TaNbNiRh [#99]; ML-DFT-r2SCAN; ν 0.35
interface of Mg0.375Cd0.125Zn0.5O with InAlN (18.75% In) grown on Cd0.125Zn0.875O(0001); ML-HSE06 with spin–orbit coupling; predicted band gap Eg of the second layer 3.5 eV
KAg2AsI6 [#146]; ML-r²SCAN+rVV10; ΔE(VB1–VB2) 0.03 eV
Ca4Sb2S2O15 [#15]; ML-DFT-r2SCAN; DOS-weighted average phonon frequency ωav 432 cm-1
Ba4NiO6 [#167], at a temperature of 300 K; ML-DFT-r2SCAN; phonon frequency below which 90% of the heat is carried 162 cm-1
CeNi9Ge4 [#140]; ML-DFT-r2SCAN; D(EF) 0.8 per eV per atom
Gd2O(SO4)2 [#2]; ML-DFT-r2SCAN; r2SCAN band gap without spin-orbit coupling 5.0 eV
Zr2Pd2InBi [#122]; ML-r²SCAN with spin–orbit coupling; r2SCAN gap with SOC 0.5 eV
NaZr2N3 [Cmcm]; ML-r²SCAN with spin–orbit coupling; valence-band linear Rashba/Dresselhaus spin-splitting coefficient 0.000 eV Å
HfVCl6 [#162], at a temperature of 300 K; ML-r²SCAN+U+rVV10; ρc_v 1.5 MJ/(m³ K)
Tl3NpS4 [#65]; ML-r²SCAN+rVV10; E_coh per atom 3.9 eV atom⁻¹
Ba2SnO4 [#138], at a temperature of 300 K; ML-DFT-r2SCAN; lattice thermal conductivity 4 W/m·K